# A fitted model's guesses for known or invented materials (not simulated directly)

ML-r2SCAN run on rubidium tungsten nitride Rb3W2N5 [I4_1], (100) surface finished: IP = 3.09 eV
ML-r2SCAN+rVV10 run on LiY2CuSe4 [P-1], temperature: 300 finished: κ_L (avg., isotopically pure, 300 K, r2SCAN-BTE) = 2.12 W/m·K
ML-r2SCAN+rVV10 with HSE06 band edges run on single-layer PbI2 contacted by Ru(10-10) (remark: this method failed a lab check) finished: n-type Schottky barrier height = 0.20 eV
ML-r2SCAN+U run on calcium molybdenum fluoride CaMoF5 [I4/m] finished: effective mass of electrons = 1.44 mₑ